Estimates for ideal, clean interfaces

hexagonal nickel arsenide (101̄0) on a tetragonal tin dioxide (101) substrate
functional: ML-predicted r²SCAN+rVV10
remark: this method failed a lab check: work of separation
work of separation: 0.96 J/m²

C15 PrMg₂(111) on a trigonal zirconium disulfide (0001) substrate
functional: ML-predicted r²SCAN+rVV10
remark: this method failed a lab check: work of separation
work of separation: 1.92 J/m²